Surrogate-model predictions

4H-SiC, B_Si-Se_Si complex by ML-estimated HSE06 → binding energy of the pair in charge state -1 0.26 eV
monoclinic ZrO2, complex of F at an O site and a Be interstitial by estimated HSE06 (remark: shallow levels aren't counted) → +3/+1 level relative to the VBM 4.03 eV
β-Ga2O3, nearest-neighbor pair of a Te_O substitution and Ba on the Ga site by surrogate HSE06 → fixed-charge binding energy (q = +3) 2.85 eV
polar orthorhombic HfO2, La occupying one Hf site and the O_i defect on neighbouring sites by ML-estimated HSE06 → complex binding energy for total charge -1 0.5 eV
α-Ge, Sb substituting for Ge paired with a C_i interstitial by surrogate HSE06 → pair binding energy (Sb_Ge(+1) + C_i(-1) + e⁻ → Sb_Ge–C_i(-1)) 0.55 eV
beta-Si3N4 in P63/m, Hf on Si's site next to interstitial Mn by ML-predicted HSE06 → binding energy (positive if they attract) (Hf_Si(-1) + Mn_i(0) → Hf_Si–Mn_i(-1)) 1.06 eV